Surrogate-model predictions

compound & space group & system & theory & remark & result \\
\hline
beta-Ga2O3 & C2/m & pair made of a tantalum dopant on a gallium site and an interstitial chlorine atom (Ta(Ga)–Cl(i)) & ML-predicted hybrid DFT (HSE06) & shallow levels aren't counted & trap level Et − Ev (+1/+2) 2.61 eV \\
Si-I & - & pair made of substitutional palladium and an interstitial vanadium atom & ML-estimated hybrid DFT (HSE06) & shallow levels aren't counted & trap level Et − Ev (-1/0) 0.93 eV \\
bixbyite In2O3 & - & pair made of a tungsten dopant on an indium site and a tungsten dopant on an indium site (W(In)–W(In)) & ML-hybrid DFT (HSE06) & shallow levels aren't counted & trap level Et − Ev (+4/+5) 1.85 eV \\
theta-Al2O3 & C2/m & Ga on Al's site next to Sr on Al's site & ML-predicted hybrid DFT (HSE06) & shallow levels aren't counted & trap level Et − Ev (+1/+2) 0.11 eV \\
cubic ZnTe & - & pair made of a carbon dopant on a tellurium site and a calcium dopant on a zinc site (C(Te)–Ca(Zn)) & surrogate hybrid DFT (HSE06) & shallow levels aren't counted & trap level Et − Ev (-2/0) 0.43 eV \\
HfZrO4 & Pc & Na on Zr's site next to interstitial Cu, an ordered alloy & surrogate hybrid DFT (HSE06) & shallow levels aren't counted & trap level Et − Ev (-1/0) 1.31 eV \\
cassiterite (SnO2) & - & pair made of a lanthanum dopant on a tin site and a titanium dopant on a tin site (La(Sn)–Ti(Sn)) & ML-predicted hybrid DFT (HSE06) & shallow levels aren't counted & trap level Et − Ev (-1/0) 1.04 eV \\
o-HfO2 & Pca21 & pair made of an iron dopant on a hafnium site and a scandium dopant on a hafnium site (Fe(Hf)–Sc(Hf)) & ML-hybrid DFT (HSE06) & shallow levels aren't counted & trap level Et − Ev (-1/0) 1.11 eV \\
2H-WSe2 & P63/mmc & pair made of a beryllium dopant on a tungsten site and an oxygen dopant on a selenium site (Be(W)–O(Se)) & ML-predicted hybrid DFT (HSE06) & shallow levels aren't counted & trap level Et − Ev (-1/0) 0.34 eV \\
CuAu-type In0.5Ga0.5As & - & pair made of a lutetium dopant on an indium site and an interstitial chlorine atom (Lu(In)–Cl(i)), ordered alloy & ML-estimated hybrid DFT (HSE06) & shallow levels aren't counted & trap level Et − Ev (-1/+1) 0.42 eV \\
h-BN & P63/mmc & Na on B's site next to O on N's site & ML-hybrid DFT (HSE06) & shallow levels aren't counted & trap level Et − Ev (0/+1) 0.67 eV \\
Si2N2O & Cmc21 & vacancy of Si next to interstitial H & ML-hybrid DFT (HSE06) & shallow levels aren't counted & trap level Et − Ev (-2/-1) 2.89 eV \\
monoclinic ZrO2 & P21/c & Na on Zr's site next to Ta on Zr's site & ML-estimated hybrid DFT (HSE06) & shallow levels aren't counted & trap level Et − Ev (-3/-2) 5.17 eV \\
C & Fd-3m & pair made of substitutional gallium and substitutional rhenium (Ga(C)–Re(C)) & ML-hybrid DFT (HSE06) & shallow levels aren't counted & trap level Et − Ev (-1/0) 5.14 eV \\
zircon-type HfSiO4 & - & pair made of a rhenium dopant on a hafnium site and a rhenium dopant on a silicon site (Re(Hf)–Re(Si)) & estimated hybrid DFT (HSE06) & shallow levels aren't counted & trap level Et − Ev (0/+1) 4.1 eV \\
wurtzite ZnO & P63mc & vacancy of Zn next to interstitial K & ML-estimated hybrid DFT (HSE06) & shallow levels aren't counted & trap level Et − Ev (0/+1) 0.17 eV \\
hexagonal La2O3 & - & pair made of a germanium dopant on a lanthanum site and a selenium dopant on an oxygen site (Ge(La)–Se(O)) & ML-estimated hybrid DFT (HSE06) & shallow levels aren't counted & trap level Et − Ev (-1/+1) 3.51 eV \\
α-quartz SiO2 & - & pair made of a niobium dopant on a silicon site and a niobium dopant on a silicon site (Nb(Si)–Nb(Si)) & estimated hybrid DFT (HSE06) & shallow levels aren't counted & trap level Et − Ev (0/+1) 4.19 eV \\
4H-SiC & P63mc & pair made of a lutetium dopant on a silicon site and an interstitial cobalt atom (Lu(Si)–Co(i)) & ML-estimated hybrid DFT (HSE06) & shallow levels aren't counted & trap level Et − Ev (-1/0) 2.95 eV \\